ML-DFT-r2SCAN predicts that La$_6$Sc$_4$Al$_5$Au$_{15}$ in Pm-3m has a plasma frequency of 3.23 eV.
ML-DFT-r2SCAN predicts that Li$_2$Sc$_3$Ge$_2$Ni$_3$H$_8$ in P4/mmm has an estimated band gap of 0.00 eV.
ML-DFT-r2SCAN gives Ba$_2$Ge$_3$O$_8$ in P-3 a formation energy of -2.32 eV per atom.
ML-DFT-r2SCAN gives Y$_4$PdS$_2$ in Cmcm an estimated band gap of 0.00 eV.
ML-r²SCAN+rVV10 gives Ba$_6$In$_{18}$Pd$_3$Pt$_{13}$ in R3 a bulk modulus of 91 GPa.
ML-DFT-r2SCAN gives tysonite lanthanum fluoride in P-3c1 an electron effective mass of 35 electron masses.
ML-r²SCAN+rVV10 with HSE06 band edges gives 1L GaSe supported on MoSi$_2$(110) (remark: this method failed a lab check) an electron barrier of 0.62 eV.
ML-r²SCAN+rVV10 gives amorphous C85H15 at 2.343 g/cm³ (remark: a learned potential made the glass) a formation energy of 0.46 eV/atom.